Ra₂Ni(BO₃)₂ in C2/m, no. 12 was studied in ML-r2SCAN+U, where its hole effective mass m_p* equals 3.11 m₀.
Within ML-r2SCAN, the (001) facet of yttrium gallium cobalt germanide (Y₁₇Ga₁₀Co₆Ge₁₆) in C2, no. 5 is found to have a r²SCAN adsorption energy of CH₃ of 0.14 eV.
Na2LiSb in Cmcm was studied in ML-r2SCAN+rVV10 (remark: without LO-TO splitting), where its maximum zone-center phonon frequency (no LO-TO splitting) equals 368 cm⁻¹.
YRhGe in P213 was studied in ML-r2SCAN, where its formation energy from the elements equals -0.96 eV per atom.